1. β-PbF2(111)/tetragonal MgF2(110) interface: ML-r²SCAN+rVV10 with HSE06 band edges valence-band offset (PbF2 minus MgF2) 2.6 eV
2. bilayer NbPdTe5: ML-r²SCAN+rVV10 (remark: this method failed a lab check) work of separation 0.36 J m-2
3. non-crystalline Ge25Se55S20: an ML model of a learned potential density 3.5 g/cc
4. LaTe on 6H-SiC(0001): ML-r²SCAN interfacial energy σ 2.0 J m-2
5. Rh in Fm-3m, dilute Mo solute: ML-r²SCAN impurity solution energy relative to its pure element -1.0 eV
6. NaScPd2 in Fm-3m, (111) surface: an ML model of the study of adsorption in HSE06 (starting from r²SCAN's structures) energy of nitrogen adsorption with the Heyd–Scuseria–Ernzerhof (HSE06) functional -0.3 eV
7. non-crystalline 67.7ZrO2-24.6SiO2-2.6Ta2O5-5.1HfO2 (mol%): ML-r²SCAN (remark: a learned potential made the glass) zero-frequency dielectric constant 17
8. ScSn12 in I4/mmm, tetragonal: ML-r²SCAN plasma frequency ω_p 5.0 eV